Task: estimate the ML-DFT (r2SCAN) result for Y2Rh3CuP4 (P-4m2).
Answer: bare plasma frequency ω$_{pl}$ 4.0 eV

Q: What does ML-DFT (r2SCAN) give for the Al-Cu-Rh-Au compound AlCu$_{15}$Rh$_{6}$Au$_{2}$ (Pbam)?
A: The bare plasma frequency ω$_{pl}$ is 3.9 eV.

Task: estimate the ML-DFT (r2SCAN) result for Hf$_{3}$N$_{2}$ (hafnium nitride) (P$\bar{3}$m1).
Answer: bare plasma frequency ω$_{pl}$ 3.8 eV

Q: What does ML-DFT (r2SCAN) give for Mn5Sb4 (P-6m2)?
A: The bare plasma frequency ω$_{pl}$ is 3.5 eV.

Q: What does ML-DFT (r2SCAN) give for YRh$_{2}$P$_{2}$ (yttrium rhodium phosphide) (I4/mmm)?
A: The bare plasma frequency ω$_{pl}$ is 3.7 eV.

Q: What does ML-DFT (r2SCAN) give for Sc2RuZr (Fm-3m)?
A: The bare plasma frequency ω$_{pl}$ is 4.3 eV.

Q: What does ML-DFT (r2SCAN) give for monoclinic ScTaNi2Al2 (C2/m, monoclinic)?
A: The bare plasma frequency ω$_{pl}$ is 3.2 eV.

Q: What does ML-DFT (r2SCAN) give for BaIr$_{3}$Si$_{6}$ (barium iridium silicide) (Cmcm)?
A: The bare plasma frequency ω$_{pl}$ is 2.9 eV.